Estimates for ideal, clean interfaces

Crystal; Theory; Remark; Work of separation [J/m²]
hexagonal Re(0001) grown on cubic LuRh2(110); ML-estimated r²SCAN+rVV10; -; 4.4
P63/mmc La(0001) on R-3m NaScO2(0001); ML-estimated r²SCAN+rVV10; this method failed a lab check: work of separation; 1
Fd-3m LiGa(110) on P63/mmc Cr2AlC(0001); ML-estimated r²SCAN+rVV10; -; 3.2
cubic BaNbO3(100) grown on tetragonal Mg2NF(001); ML-estimated r²SCAN+rVV10; this method failed a lab check: work of separation; 3.1